Estimates for ideal, clean interfaces

ML-r2SCAN+rVV10 predicts that Cu(100) grown on TbNiSb(110) (remark: this method failed a lab check: work of separation) has a work of separation W_sep of 2.37 J/m^2.
ML-r2SCAN+rVV10 predicts that TbZn(100) grown on Pb(111) has a work of separation W_sep of 1.98 J/m^2.
ML-r2SCAN+rVV10 predicts that Mo2GaC(10-12) grown on TiO2(100) (P42/mnm) (remark: this method failed a lab check: work of separation) has a work of separation W_sep of 1.5 J/m^2.
ML-r2SCAN+rVV10 predicts that monoclinic Ga2O3(100) grown on Ge2ON2(100) has a work of separation W_sep of 1.06 J/m^2.
ML-r2SCAN+rVV10 gives CuAl2(110) grown on MnSb(10-10) a work of separation W_sep of 1.52 J/m^2.
ML-r2SCAN+rVV10 gives Fm-3m VH2(110) on R-3c Zr3O(10-11) a work of separation W_sep of 2.73 J/m^2.
ML-r2SCAN+rVV10 gives Cu(001) on Mo2C(110) (ζ-Fe2N structure) (remark: this method has passed no lab check, and failed one on pairs that react) a work of separation W_sep of 3.4 J/m^2.
ML-r2SCAN+rVV10 predicts that Hf2Si(101) grown on Ir(100) has a work of separation W_sep of 5.44 J/m^2.
ML-r2SCAN+rVV10 predicts that a Ta(110) coating on Ta-terminated Ta2AlC(0001) (211 MAX type) (remark: this method has passed no lab check, and failed one on pairs that react) has a work of separation W_sep of 5.68 J/m^2.
ML-r2SCAN+rVV10 gives RhF3(01-12) grown on TiS3(001) a work of separation W_sep of 0.52 J/m^2.
ML-r2SCAN+rVV10 predicts that KNO3(11-20) grown on La2O2Te(103) has a work of separation W_sep of 0.54 J/m^2.
ML-r2SCAN+rVV10 predicts that Co2AlSi2(0001) grown on NaCl(100) (remark: this method failed a lab check: work of separation) has a work of separation W_sep of 0.3 J/m^2.
ML-r2SCAN+rVV10 predicts that a Pt(001) coating on RuSi(110) (caesium chloride type) (remark: this method has passed no lab check, and failed one on pairs that react) has a work of separation W_sep of 4.2 J/m^2.
ML-r2SCAN+rVV10 gives I4/mmm TiAl3(101) on Fd-3m YPt2(111) a work of separation W_sep of 3.84 J/m^2.
ML-r2SCAN+rVV10 gives a Ga(010) coating on WO3(010) (monoclinic tungsten trioxide type) (remark: this method failed a lab check: a work of adhesion's change between two substrates) a work of separation W_sep of 0.73 J/m^2.
ML-r2SCAN+rVV10 predicts that CsPbCl3(100) grown on Si(100) has a work of separation W_sep of 0.47 J/m^2.
ML-r2SCAN+rVV10 gives Ni3P(110) grown on KTbS2(10-14) (remark: this method failed a lab check: work of separation) a work of separation W_sep of 1.09 J/m^2.
ML-r2SCAN+rVV10 predicts that I4/mmm Bi2O2Se(101) on R-3m NaYS2(10-11) has a work of separation W_sep of 0.61 J/m^2.
ML-r2SCAN+rVV10 gives R-3c Ni3C(11-23) on Pm-3m TmTl(110) a work of separation W_sep of 3.35 J/m^2.
ML-r2SCAN+rVV10 predicts that Im-3m Cr(110) on P21/m TiS3(10-1) (remark: this method failed a lab check: work of separation) has a work of separation W_sep of 3.35 J/m^2.
ML-r2SCAN+rVV10 gives P-4m2 InGaP2(100) [zincblende (110)] on P-43m Cu3TaSe4(110) a work of separation W_sep of 0.83 J/m^2.
ML-r2SCAN+rVV10 gives TiGa3(001) grown on CuAl2(101) a work of separation W_sep of 2.65 J/m^2.
ML-r2SCAN+rVV10 predicts that I-42d CuInS2(101) on P63/mmc MoS2(0001) has a work of separation W_sep of 0.26 J/m^2.
ML-r2SCAN+rVV10 predicts that CaCrO4(110) grown on TbVO4(110) has a work of separation W_sep of 1.06 J/m^2.
ML-r2SCAN+rVV10 gives YGe3(010) grown on Co2MnSi(211) a work of separation W_sep of 3.27 J/m^2.
ML-r2SCAN+rVV10 predicts that Fm-3m Ca(111) on Pm-3n W(100) has a work of separation W_sep of 2.65 J/m^2.
ML-r2SCAN+rVV10 gives NdAlO3(11-20) grown on MgSe2(110) a work of separation W_sep of 0.9 J/m^2.
ML-r2SCAN+rVV10 predicts that BaGeF6(10-10) grown on SiO2(100) (I-42d) has a work of separation W_sep of 1.41 J/m^2.
ML-r2SCAN+rVV10 predicts that MoC(11-20) grown on NiSi(111) has a work of separation W_sep of 3.79 J/m^2.
ML-r2SCAN+rVV10 gives Zr5Ge3(10-10) grown on LaPt2(110) a work of separation W_sep of 3.86 J/m^2.
ML-r2SCAN+rVV10 predicts that HfH2(101) grown on Sr2TiO4(110) (remark: this method failed a lab check: work of separation) has a work of separation W_sep of 1.24 J/m^2.
ML-r2SCAN+rVV10 predicts that MnGa(001) grown on NbBO4(110) (remark: this method failed a lab check: work of separation) has a work of separation W_sep of 2.08 J/m^2.